{"formula": "rubidium cobalt fluoride (RbCoF3)", "sg": "No. 194", "xc": "ML-r²SCAN+U+rVV10", "lattice vibrational free energy at 100 K [meV/atom]": 36.9}
{"formula": "MnHf2S4", "sg": "C2/m", "xc": "ML-r2SCAN", "lattice vibrational free energy at 100 K [meV/atom]": 34.5}
{"formula": "BaPGe", "sg": "No. 187", "xc": "ML-r2SCAN", "lattice vibrational free energy at 100 K [meV/atom]": 19.3}
{"formula": "Gd3Mn2Cr6P3C9", "sg": "No. 166", "xc": "ML-r2SCAN", "lattice vibrational free energy at 100 K [meV/atom]": 66.9}
{"formula": "SnNb3Se6", "sg": "No. 193", "xc": "ML-r2SCAN", "lattice vibrational free energy at 100 K [meV/atom]": 26.6}
{"formula": "Ba16MnSb2MoP2", "sg": "No. 8", "xc": "ML-r2SCAN", "lattice vibrational free energy at 100 K [meV/atom]": 1.3}
{"formula": "NiGe2F6", "sg": "No. 14", "xc": "ML-r²SCAN+U", "lattice vibrational free energy at 100 K [meV/atom]": 43.2}
{"formula": "Zn3Pd5", "sg": "Cmmm", "xc": "ML-r2SCAN", "lattice vibrational free energy at 100 K [meV/atom]": 20.4}